ML-r2SCAN+rVV10 predicts that two-layer TaMn<sub>2</sub>Te<sub>3</sub> (remark: this method failed a lab check) has a separation energy per unit area of 0.333 J/m2.

an ML model of a dielectric-dependent hybrid + spin-orbit coupling predicts that the LaAl<sub>x</sub>Sc<sub>1−x</sub>O<sub>3</sub> (x = 0.5)/NaTa<sub>x</sub>Nb<sub>1−x</sub>O<sub>3</sub> (x = 0.75) interface grown on SrTiO<sub>3</sub>(001) (remark: this method failed a lab check) has a CBO (NaTa<sub>0.75</sub>Nb<sub>0.25</sub>O<sub>3</sub> relative to LaAl<sub>0.5</sub>Sc<sub>0.5</sub>O<sub>3</sub>) of -2.53 eV.

ML-r2SCAN+rVV10 predicts that F-43m CuCl (100) grown on I-42d CuBS<sub>2</sub> (101) (remark: this method failed a lab check) has a work of separation per unit area of 0.88 J/m2.

ML-r2SCAN predicts that a crystalline Ti<sub>3</sub>Tl gate on a-ZrO<sub>2</sub> (remark: a learned potential made the glass) has a rigid work of separation of 3.78 J/m2.

ML-r2SCAN predicts that Pt<sub>6</sub>AuAl (P4/mmm) has an ω<sub>p</sub> of 5.74 eV.

ML-r2SCAN predicts that Rb<sub>2</sub>Ca(MoO<sub>3</sub>)<sub>2</sub> (P3m1) has an estimated bandgap of 1.05 eV.

ML-RPBE predicts that a (001)-oriented surface of Zr<sub>2</sub>ReBe (P4/mmm) has an E<sub>ads</sub>(Cl) from RPBE of -2.36 eV.

ML-HSE06 gives a phosphorus interstitial in Li<sub>3</sub>InP<sub>2</sub> (I-42d) (remark: further charges may be stable) an E(-/0) - E<sub>VBM</sub> of 1.11 eV.